Predictions of a model fitted to DFT for possibly hypothetical materials (not first-principles results).

With ML-r2SCAN, we obtain for HfIrB3 in Cmcm a plasma energy ħω_p of 3.78 eV.
Calculations on Ta2C on Cd2SeTe(001) with ML-r²SCAN with HSE06 band edges (remark: this method failed a lab check) yield a Schottky barrier Φn of -0.08 eV.
With ML-r²SCAN+rVV10 with HSE06 band edges, we obtain for monolayer ZrSe2 on PtTe (remark: this method failed a lab check) a Schottky barrier Φn of 0.24 eV.
With ML-PBEsol, we obtain for ScTa2C2 in P-62m a predicted Eg of 0.00 eV.
With ML-r2SCAN, we obtain for glassy Si–Al–Y–O (22.1 at.% Si, 9.6 at.% Al, 3.9 at.% Y and 64.4 at.% O) (remark: a learned potential made the glass) a predicted bandgap energy with band tails included of 4.69 eV.
With ML-r2SCAN, we obtain for Y2MgAl6Co8 in P6322 a predicted Eg of 0.00 eV.
Calculations on R-3m MgCN2(01-12) on R-3m LiRhO2(10-14) with ML-r²SCAN+rVV10 (remark: this method failed a lab check) yield an interfacial work of separation of 1.11 J m-2.
With ML-r2SCAN, we obtain for Nb4Fe6AlSi in P-3m1 an electrical resistivity at 300 K of 124 uOhm cm.